Estimates for ideal, clean interfaces

Formula	Method	Remark	Result
Pm-3m VTc(110) on Fd-3m ScNi2(110)	estimated r²SCAN+rVV10	-	interface separation energy 4.6 J/m²
P-3m1 PdTe2(0001) on P63/mmc Zr3Al3C5(0001)	estimated r²SCAN+rVV10	-	interface separation energy 1.7 J/m²
VIr₃(100) [Pm-3m]/LaRu₂(110) [Fd-3m] junction	estimated r²SCAN+rVV10	-	interface separation energy 5 J/m²
Cr₃C₂(001) [Pnma]/Ni₃C(11-23) [R-3c] junction	estimated r²SCAN+rVV10	-	interface separation energy 4.9 J/m²
Pb₂ZrTiO₆(110) [I4mm] [perovskite (100)]/InGaP₂(001) [P-4m2] [zincblende (100)] junction	estimated r²SCAN+rVV10	-	interface separation energy 1.3 J/m²
W₂C(111) [Pbcn]/IrO₂(110) [P4₂/mnm] junction	estimated r²SCAN+rVV10	-	interface separation energy 4.1 J/m²
P63/mmc YCuO2(11-22) on I-4 ZnGa2Te4(100)	estimated r²SCAN+rVV10	-	interface separation energy 1 J/m²
ZnCr₂O₄(100) [Fd-3m]/PtGeSe(010) [Pca2₁] junction	estimated r²SCAN+rVV10	-	interface separation energy 1.3 J/m²
MgPd(111) [Pm-3m]/GaN(11-20) [P6₃mc] junction	estimated r²SCAN+rVV10	this method failed a lab check: work of separation	interface separation energy 2 J/m²
P4/mbm YB4(001) on P42/nmc HfO2(001)	estimated r²SCAN+rVV10	this method failed a lab check: work of separation	interface separation energy 2.1 J/m²
Ir₃Si(001) [I4/mcm]/CaMg₂As₂(0001) [P-3m1] junction	estimated r²SCAN+rVV10	this method failed a lab check: work of separation	interface separation energy 2.2 J/m²
Y₂C₃(110) [I-43d]/TaMoN(001) [P4/nmm] junction	estimated r²SCAN+rVV10	-	interface separation energy 1.8 J/m²
Ga(111) [Cmce]/Ir₃Ge₇(110) [Im-3m] junction	estimated r²SCAN+rVV10	-	interface separation energy 2.1 J/m²
Cu(001)/Y-terminated YB₂(11−21) (aluminium diboride structure) interface	estimated r²SCAN+rVV10	this method has passed no lab check, and failed one on pairs that react	work of interfacial separation per unit area 2.7 J/m²
Fddd Sc2Te3(001) on I-42d CdSnAs2(110)	estimated r²SCAN+rVV10	-	interface separation energy 0.9 J/m²
Y₃Ge₅(010) [Fdd2]/TbAs(100) [Fm-3m] junction	estimated r²SCAN+rVV10	-	interface separation energy 1.2 J/m²